The numbers that follow are not calculations or measurements: all are machine-learned estimates of what the specified method would give. Some random noise has been added.

For the W_{Si}–Al_{Ge} complex in zinc-blende Si0.5Ge0.5 (F-43m, modeled as an ordered alloy), the binding energy (positive if they attract) (between neutral defects) expected from ML-estimated DFT-HSE06 is -0.1 eV.
For reference, the ML-estimated DFT-HSE06 pair binding energy (energy released on pairing) for neutral pair from neutral constituents for a Mo–Au defect pair (Mo_i–Au_i) in Ge is about 1.06 eV.
What does ML-estimated DFT-HSE06 give for the interstitial trapping energy (energy before capture minus energy after, neutral charge states throughout) of interstitial Hf bound to a dopant-vacancy complex of composition Zn3V in diamond-cubic Ge (Fd-3m)? 2.1 eV.
Within the ML-estimated DFT-HSE06 approximation, the pairing energy (positive if bound) for neutral pair from neutral constituents for La on Ge's site next to interstitial Pd in diamond-cubic Ge (Fd-3m) takes the value about 2.40 eV.
The binding energy (positive if they attract) (between neutral defects) for interstitial Ta neighboring interstitial Ta in zinc blende SiGe (atomically ordered alloy), according to ML-estimated DFT-HSE06, is 0.9 eV.
This section concerns interstitial Mn trapped by a vacancy with one Bi on neighbouring lattice sites in silicon (Si) (remark: all defects neutral), whose stepwise interstitial binding energy in ML-estimated DFT-HSE06 is about 2.4 eV.
Turning to Y on Ge's site next to interstitial F in zinc-blende SiGe (F-43m, an ordered alloy), the ML-estimated DFT-HSE06 binding energy (positive if they attract) (between neutral defects) amounts to 2.0 eV.
